Every entry in this file is a machine-learned estimate of what the listed functional would return, not a calculated or measured result. Some random noise has been added.

Method: ML-HSE06; property: pairing energy (isolated neutral defects minus neutral pair, positive if bound); structure: the nearest-neighbour configuration of Be substituting for Si and an interstitial Co atom in SiGe, ordered as zinc blende (the real alloy is random); value: 1.3 eV.
For reference, the ML-HSE06 pairwise binding energy for the nearest-neighbour pair of Au substituting for Ge and an extra H atom between lattice sites in Ge (remark: all defects neutral) is 1.3 eV.
Turning to orthorhombic perovskite-type LaScO3(100) covered first with 0.17 ML of N and then with Mo(110) (remark: not checked against measurements), the ML-r2SCAN relaxed separation work (lower of the values for leaving the impurity on the film or on the substrate) amounts to 1.7 J/m2.
This section concerns a vacant Ge site and a single Ru interstitial in adjacent positions in the SiGe (F-43m) lattice, whose binding energy (drop in energy from two distant neutral defects to one neutral pair) in ML-HSE06 is 3.8 eV.
This section concerns the W_i defect in the first coordination shell of an extra Zn atom between lattice sites in SiGe, ordered as zinc blende (the real alloy is random) (remark: all defects neutral), whose defect-defect binding energy in ML-HSE06 is 1.3 eV.
For Zr at an interstitial site placed at the IrGa-on-Si(111) interface (remark: an idealized interface), the dopant segregation energy expected from ML-r2SCAN is -2.5 eV.
The entry for substitutional Ge at the BeAu/Si(111) interface (remark: an idealized interface) records the ML-r2SCAN best-site segregation energy (interface minus semiconductor interior) as -0.24 eV.
For BaF2(110) (fluorite structure) covered first with O at 0.53 monolayer coverage and then with Nb(110) (remark: this method failed a lab check: a work of adhesion's change between two substrates), the relaxed adhesion energy (work per area to split the interface, minimized over which surface keeps the impurity) expected from ML-r2SCAN+rVV10 is 0.69 J/m2.
In the ML-HSE06 description of zinc-blende CdTe with the Ti_i defect sitting right next to P substituting for Te (remark: all defects neutral), the binding energy is 2.55 eV.
For one Al atom in place of a host Si atom in the interfacial region of Mo/SiGe(001) (remark: an idealized interface), the best-site segregation energy (interface minus semiconductor interior) expected from ML-r2SCAN is about -1.3 eV.
